B2WO6 [P-31m]; ML-r2SCAN; vibrational Helmholtz free energy at 1000 K: -97 meV/atom
RhO4 [Im-3]; ML-r2SCAN+rVV10; optical absorption per unit volume of a small spherical particle in water between 700 and 1350 nm: 11.2 μm²/μm³